compound  symmetry  case  theory  remark  result
La  P6/mmm  Co at infinite dilution  ML-r2SCAN  -  heat of solution from its element 0.73 eV
TaON  P21/c  O migration by the vacancy mechanism, charge: -2, path: the easiest  ML-r2SCAN on a learned potential's paths  -  migration barrier 1.10 eV
P42/nmc ZrO2(101) on P63mc CdS(10-10)  -  -  ML-r2SCAN+rVV10 with HSE06 band edges  -  valence offset (film less substrate) -1.90 eV
AgO3V  R-3  -  ML-r2SCANh  without LO-TO splitting  highest zone-center phonon frequency 804 cm⁻¹
ML WSe2 on a ZrSiTe electrode  -  -  ML-r2SCAN+rVV10 with HSE06 band edges  this method failed a lab check  electron barrier 1.43 eV
CdPbO2  P21/c  -  ML-r2SCAN  -  mean electron effective mass 0.60 electron masses
La2Zr2O7 (110) with a ScNi2 (100) overlayer, coincidence cell 2  -  -  ML-r2SCAN+rVV10 with HSE06 band edges  this method failed a lab check  electron barrier 1.34 eV
Sr5Cr3O12F  P21  -  ML-HSE06  -  electronic permittivity 3.22
YTaO4  I41md  -  ML-r2SCAN+U  -  estimated band gap 3.93 eV
Ca2MnO6Sb  P21/m  -  ML-r2SCAN+U+rVV10  -  formation energy -2.56 eV per atom
AlAu14Ca4CeZn2  P-4m2  -  ML-r2SCAN  -  resistivity at 300 K 30.9 μΩ cm
LiCl (001) (rock salt type)–Ir (001) interface  -  -  ML-r2SCAN+rVV10 with HSE06 band edges  -  electron barrier 4.23 eV
AgO8Se2Tl  C2/m  -  ML-r2SCAN  -  mean electron effective mass 0.46 electron masses
F4GdH3Na2  R-3c  -  ML-r2SCAN  -  hole mass 7.2 m_e
CsI3Li2  P-4m2  -  ML-r2SCAN+rVV10  -  hole mass 1.74 m_e
GeP2N4  P21/c  -  ML-r2SCAN  -  mean electron effective mass 1.14 electron masses
K3AlSe3  P21/c  -  ML-DD-r2SCANH with spin-orbit coupling  -  estimated band gap 4.69 eV
glassy germanium-antimony-selenium (15 at.% Ge, 30 at.% Sb and 55 at.% Se)  -  -  ML-r2SCAN with HSE06's shift  a learned potential made the glass; this method failed a lab check  estimated Tauc gap 1.12 eV
C2Pd3S5SiV5  P3m1  -  ML-r2SCAN  -  plasma frequency 2.52 eV
chalcopyrite As2BeGe  -  point defect Ni(As)  ML-r2SCAN with HSE06 band edges  further charges may be stable  transition level above valence band (0/-1) 0.47 eV
BeNO2P  Cc  -  ML-r2SCAN  -  bulk modulus 141 GPa
β-Al0.75In0.25GaO3–β-AlGaO3 heterointerface on a (001) β-Al0.5Ga1.5O3 substrate  -  -  an ML model of a dielectric-dependent hybrid + spin-orbit coupling  this method failed a lab check  electron barrier from the first layer into the second 0.51 eV
PdSn2  Fm-3m  paired Pd-on-Sn and Sn-on-Pd antisites, charge: 0  ML-r2SCAN  -  energy to exchange two nearby atoms 1.71 eV
CrRhV2  P4/mmm  neutral point defect v(V), V-rich  ML-r2SCAN  -  formation energy 2.21 eV